# A fitted model's guesses for known or invented materials

Calculations on Sr9La6Al6Ru4O35 (space group Immm) with ML-hybrid DFT (HSE06) yield an estimated Eg of 0.9 eV.

With ML-hybrid DFT (HSE06), we obtain for monoclinic VTiCaBa2P2S12 (space group P21/c, No. 14) an estimated Eg of 2.4 eV.

Calculations on Ge3N4 (space group Pmn21) with ML-HSE06+D3 yield an estimated Eg of 3.4 eV.

Calculations on triclinic Ag32V7PdCu16Cs8 (space group P1, No. 1) with ML-hybrid DFT (HSE06) yield an estimated Eg of 0.0 eV.

Calculations on hexagonal sodium barium oxide (NaBa3O) (space group P63/mmc, No. 194) with ML-hybrid DFT (HSE06) yield an estimated Eg of 0.0 eV.

With ML-hybrid DFT (HSE06), we obtain for CaMg3In2 (space group C2/m) an estimated Eg of 0.0 eV.

Calculations on Ag2ZnSnBr6 (space group Cc) with ML-hybrid DFT (HSE06) yield an estimated Eg of 3.4 eV.

With ML-hybrid DFT (HSE06), we obtain for Hf14ZrWO32 (space group P1) an estimated Eg of 2.6 eV.

With ML-hybrid DFT (HSE06), we obtain for cubic cesium potassium molybdenum fluoride (Cs2KMoF6) (space group Fm-3m, No. 225) an estimated Eg of 4.2 eV.

With ML-DD-r2SCANH with spin-orbit coupling, we obtain for monoclinic MoK2O2F4 (space group Cm, No. 8) an estimated Eg of 7.8 eV.

Calculations on CsSbW3Se2S6 (space group P63/mmc) with ML-hybrid DFT (HSE06) yield an estimated Eg of 1.9 eV.

With ML-hybrid DFT (HSE06), we obtain for C17H9ClN2O2 (space group P-1) an estimated Eg of 2.7 eV.